Approximate values from a learned model for known or invented materials:

We ran ML-r²SCAN+rVV10 on F-43m ScNiBi(110) on F-43m AlAs(110) and found that its interface dipole potential step ΔV is -0.5 eV. When Ti6Sc16Mn7 (space group Fm-3m) is calculated with ML-r2SCAN meta-GGA, the specific heat at constant volume at 298 K is 0.49 J/(g K).